Estimated by a model fitted to DFT

Crystal  System  Method  Binding energy of the complex (vanadium<sub>Si</sub><sup>0</sup> + N<sub>i</sub><sup>0</sup> → (vanadium<sub>Si</sub>–N<sub>i</sub>)<sup>0</sup>, positive = bound) [eV]
Si  defect pair of a substitutional vanadium atom and the nitrogen interstitial  estimated HSE  1.51